{"formula": "orthorhombic Hf₅Rh₆In", "sg": "Immm", "xc": "ML-r2SCAN", "bare plasma frequency ωpl [eV]": 3.54}